Hf3NiSn3 in C2/m, (001) surface
functional: an ML model of the study of adsorption in HSE06+D4 (starting from r2SCAN's structures)
HSE06-D4 Ead of S: -2.67 eV

Mg₃Ga₂S₆ in C2, temperature: 300
functional: ML-DFT (r2SCAN)
directionally averaged lattice thermal conductivity κl at 300 K for a monoisotopic composition (Peierls–Boltzmann equation, r2SCAN): 8.3 W/mK

amorphous As74Al23Sr3 oxide
functional: ML-DFT (r2SCAN)
remark: a learned potential made the glass
estimated electronic band gap taking tail states into account: 3.44 eV

La₃NiInS₇ in P6₃, interstitial Ni (Niᵢ) diffusion, ion charge: 2, path: the easiest
functional: ML-r2SCAN on a learned potential's paths
migration barrier: 0.85 eV

a-SiPMgOx (Si:P:Mg = 52:36:12)
functional: ML-DFT (r2SCAN)
remark: a learned potential made the glass
dielectric constant κ (static): 4.46

NdZnAsO in R-3m
functional: ML-DFT (r2SCAN)
high-frequency dielectric constant: 8.7

MgSe2 in Pa-3
functional: ML-r2SCAN+rVV10, averaged at 300 K
average hole effective mass: 0.94 m_e

RuAl(110) on TiO2-ended SrTiO3(001) (cubic perovskite structure)
functional: ML-r2SCAN+rVV10 with HSE06 band edges
ΦBn: 0.33 eV

a-Ge–As–S (15 at.% Ge, 22 at.% As and 63 at.% S)
functional: an ML model of a learned potential
density (d): 2.73 g cm⁻³

Li₂V₃O₅ (121) surface in P4₂/m
functional: ML-DFT (r2SCAN)
valence band maximum below the vacuum level: 2.93 eV

Rb₂PrInCl₆ in P2₁/c
functional: ML-r2SCAN+rVV10
ε(0): 10.3

monoclinic lutetium niobate (110) with a tetragonal Ta₂Se(001) overlayer
functional: ML-r2SCAN+rVV10
remark: this method failed a lab check
work of separation W_sep: 0.55 J/m2

Ca4Au5Ge2 in P2/m
functional: ML-DFT (r2SCAN)
modulus of elasticity in shear: 24.5 GPa

Ba₃AgAs₄ (015) surface in Immm
functional: ML-r2SCAN+rVV10
surface energy: 0.64 J/m2

yttrium(III) selenide (100) surface in Pnma, from the bulk band edges
functional: ML-r2SCAN+rVV10
valence band maximum below the vacuum level: 5.80 eV

junction between indium phosphide and Al₀.₂₅Ga₀.₇₅As₀.₅₆₂₅Sb₀.₄₃₇₅ (substrate: GaAs(001))
functional: ML-HSE06 with spin–orbit coupling
remark: this method failed a lab check
VBO (InP − Al₀.₂₅Ga₀.₇₅As₀.₅₆₂₅Sb₀.₄₃₇₅): -0.77 eV

Al3CrFe15Rh15 in P-1
functional: ML-DFT (r2SCAN)
remark: without LO-TO splitting
top zone-centre optical mode: 314 cm-1

Hf₇MgPo₃N₈ in Amm2
functional: ML-DFT (r2SCAN)
formation energy from the elements: -1.59 eV atom⁻¹

Mn₆InCo₂Si₂PtAu in Cmmm
functional: ML-DFT (r2SCAN)
modulus of elasticity in shear: 62 GPa

Ca₄GdSe₅ in I4/mmm
functional: ML-DFT (r2SCAN)
formation energy from the elements: -2.25 eV atom⁻¹

LaYTiO₅ in P2₁/m
functional: ML-DFT (r2SCAN)
remark: without LO-TO splitting
top zone-centre optical mode: 820 cm-1

1L gallium(II) sulfide/tantalum nitride (100)
functional: ML-r2SCAN+rVV10
rigid work of separation: 2.09 J/m2

Zr₂V₁₂B₇ in P6̄
functional: ML-DFT (r2SCAN)
formation energy from the elements: -0.52 eV atom⁻¹

P₂SeS₂ in I4̄3m
functional: ML-r2SCAN+rVV10
average electron effective mass: 1.01 m_e